ML estimates for possibly hypothetical materials (not first-principles results)

According to ML-r²SCAN, plutonium monosilicide (PuSi) (space group Pnma, No. 62) has a plasma frequency of 1.86 eV.

According to ML-r²SCAN, Ca3Sr6Ba (space group P-1, No. 2) has a plasma frequency of 1.63 eV.

According to ML-r²SCAN, Ga2AgSrSi (space group Imm2, No. 44) has a plasma frequency of 4.49 eV.

According to ML-r²SCAN, SnNi2Pd2 (space group C2/c, No. 15) has a plasma frequency of 4.16 eV.

According to ML-r²SCAN, Co2FeHfHo2B13 (space group P4/mmm, No. 123) has a plasma frequency of 2.39 eV.

At the ML-r2SCAN+rVV10 level, GaNi2Y (space group Pnma, No. 62) shows a plasma frequency of 3.07 eV.

According to ML-r²SCAN, Ni4ScMg4La11 (space group Pmmn, No. 59) has a plasma frequency of 1.77 eV.

At the ML-r²SCAN level, SnRh2Mn3 (space group P4/mmm, No. 123) shows a plasma frequency of 3.28 eV.

At the ML-r²SCAN level, Ca3Bi3RhCu2 (space group P-62m) shows a plasma frequency of 3.44 eV.

According to ML-r²SCAN, CuHfSiP (space group P4/nmm, No. 129) has a plasma frequency of 3.51 eV.

At the ML-r²SCAN level, Zn6AuNi (space group P4/mmm, No. 123) shows a plasma frequency of 7.88 eV.

At the ML-r²SCAN level, ScPd4Cu5 (space group P-1) shows a plasma frequency of 4.44 eV.